Surrogate-model predictions

{"compound": "film of trigonal Co2AlSi2(0001) on orthorhombic YCuS2(001)", "method": "surrogate r2SCAN+rVV10", "remark": "this method failed a lab check: work of separation", "work of separation [J/m²]": 0.73}
{"compound": "film of hexagonal Ti(0001) on cubic LaRu2(111)", "method": "surrogate r2SCAN+rVV10", "work of separation [J/m²]": 3.27}
{"compound": "film of orthorhombic Mo2C(010) on tetragonal FePt(001)", "method": "surrogate r2SCAN+rVV10", "work of separation [J/m²]": 4.67}
{"compound": "film of cubic Mg2Si(111) on cubic K2Se(111)", "method": "surrogate r2SCAN+rVV10", "work of separation [J/m²]": 0.43}